ML-r²SCAN+rVV10 gives the K(110)–Si-ended 312 MAX-structured Ti3SiC2(0001) interface (remark: this method failed a lab check) a reversible work per unit area to separate the interface into two free surfaces of 1.22 J m⁻².
ML-r²SCAN+rVV10 gives the Na(110)–Ti-ended Mn5Si3-structured Ti5Si3(0001) interface (remark: this method failed a lab check) a reversible work per unit area to separate the interface into two free surfaces of 1.09 J m⁻².
ML-r²SCAN+rVV10 predicts that Os(0001) on BaSO4(001) (baryte structure) (remark: this method failed a lab check) has a reversible work per unit area to separate the interface into two free surfaces of 0.58 J m⁻².
ML-r²SCAN+rVV10 gives the Tl(0001)–HfO2(110) (polar orthorhombic hafnia type) interface (remark: this method failed a lab check) a reversible work per unit area to separate the interface into two free surfaces of 0.76 J m⁻².
ML-r²SCAN+rVV10 gives the Ga(010)–orthorhombic perovskite-structured CaZrO3(001) interface (remark: this method failed a lab check) a reversible work per unit area to separate the interface into two free surfaces of 1.06 J m⁻².
ML-r²SCAN+rVV10 gives the Ce(001)–ZrO2(110) (polar orthorhombic hafnia type) interface (remark: this method failed a lab check) a reversible work per unit area to separate the interface into two free surfaces of 1.99 J m⁻².
ML-r²SCAN+rVV10 gives the Cu(111)–FeB-structured TiSi(110) interface (remark: this method failed a lab check) a reversible work per unit area to separate the interface into two free surfaces of 2.86 J m⁻².
ML-r²SCAN+rVV10 gives the Pt(001)–fluorite-structured CoSi2(111) interface (remark: this method failed a lab check) a reversible work per unit area to separate the interface into two free surfaces of 4.64 J m⁻².
ML-r²SCAN+rVV10 gives Sn(100) on Ti-ended Ti3SiC2(0001) (312 MAX structure) (remark: this method failed a lab check) a reversible work per unit area to separate the interface into two free surfaces of 3.36 J m⁻².
ML-r²SCAN+rVV10 gives the Pd(001)–rutile-structured MgF2(110) interface (remark: this method failed a lab check) a reversible work per unit area to separate the interface into two free surfaces of 0.64 J m⁻².
ML-r²SCAN+rVV10 gives the Ga(010)–molybdenum disilicide-structured WSi2(101) interface (remark: this method failed a lab check) a reversible work per unit area to separate the interface into two free surfaces of 2.33 J m⁻².
ML-r²SCAN+rVV10 predicts that the Cr(110)–orthorhombic perovskite-structured NaTaO3(120) interface (remark: this method failed a lab check) has a reversible work per unit area to separate the interface into two free surfaces of 1.66 J m⁻².